Within ML-HSE06 hybrid DFT, an oxygen self-interstitial in monoclinic W₂ScAgO₈ (space group P2/c, monoclinic) (remark: further charges may be stable) is found to have a charge-state transition level (1+/0) referenced to the VBM of 0.50 eV.
Within ML-r2SCAN with HSE06 band edges, a substitutional chlorine impurity at the sulfur site in magnesium scandium sulfide thiospinel (remark: further charges may be stable) is found to have a charge-state transition level (1+/0) referenced to the VBM of 2.58 eV.
Within ML-DD-RSH-CAM, a vacant oxygen site in monoclinic LiNiTiP₂O₈ (space group P2₁/m, monoclinic) (remark: further charges may be stable) is found to have a charge-state transition level (1+/0) referenced to the VBM of 2.38 eV.
Within ML-HSE06 hybrid DFT, an interstitial hydrogen atom in rhombohedral copper aluminum dioxide (space group R3̄m, rhombohedral) (remark: further charges may be stable) is found to have a charge-state transition level (1+/0) referenced to the VBM of 0.73 eV.